Estimates, from a fitted model

# ML-estimated thermal expansion coefficient [10⁻⁶/K]; ML-estimated volume per atom [Å³]; ML-estimated Debye temperature θ_D [K]; ML-estimated Vickers hardness [GPa]
Zr2IrS, 8.2 18.15 277 6.5
GaCrTeO6, 6.1 10.42 585 11.6
Hf2SMg, 9.2 19.36 286 4.11
H2AlC0.68N0.32, 13.9 10.69 566 4.61
SiNiPbO4, 10.0 12.95 379 5.2
Zr2SeB [No. 194], 8.2 17.25 412 9.0
AsSr, 15.8 30.7 252 2.80
RbAg1.6Na0.4AsO4, 19.0 16.40 236 2.11
InAlS3, 10.4 22.9 265 3.27
Sc2Ni, 13.2 18.94 306 3.76
Sr9Tb4Fe4O21, 11.0 14.46 409 6.4
BaHfAs2, 11.6 26.8 246 4.49
Fe2As0.1P1.9O7, 8.7 11.31 533 6.6
Er3Ga5Se12, 10.9 24.9 226 3.32
PtSi4 [No. 41], 9.1 15.53 433 9.5
Nb2C0.046N0.874, 6.8 13.47 480 12.0
Mn0.15Ce0.85Mo2Si2C, 8.7 15.30 419 8.0
CaCu3Ti3.6Sr0.4O12 [Im-3], 9.8 10.27 621 10.4
Fe0.63V0.37 [Im-3m], 11.5 12.06 473 8.0
AgAuS2 [No. 47], 15.1 20.1 160 0.95
ErB2Ni3, 10.0 11.22 476 12.1
MnCo1.63Sc0.37O4, 10.7 10.14 502 9.4
CrS2, 10.1 16.58 382 5.9
Cu0.9Pt0.1, 14.9 12.17 322 3.85